Machine-learning estimates, not calculations

Crystal & Theory & Remark & Work of separation [J/m²] \\
\hline
Pm-3n V3Si(100) on Fm-3m K2Se(111) & surrogate r2SCAN+rVV10 & this method failed a lab check: work of separation & 0.94 \\
P4/nmm BaZrN2(001) on Pm-3m RbGeI3(100) & surrogate r2SCAN+rVV10 & - & 0.34 \\
hexagonal Be (0001) covered by tetragonal FePt (001) & surrogate r2SCAN+rVV10 & - & 4.52 \\
tetragonal Nb$_{3}$Si$_{2}$ (100) covered by cubic LaRh$_{2}$ (100) & surrogate r2SCAN+rVV10 & - & 4.16 \\